Machine-learning estimates for possibly hypothetical materials (not calculations)

When a-Al₂O₃ with a largely disordered CrZr overlayer, with 4.5 O/nm² at the interface is calculated with ML-r²SCAN (remark: a learned potential made the glass; this method failed a lab check), the effective work function of the metal on the dielectric is 3.5 eV. We ran ML-r²SCAN on crystalline Ti3HfN4 on amorphous HfO2 (remark: a learned potential made the glass; this method failed a lab check) and found that its effective work function of the metal on the dielectric is 3.6 eV.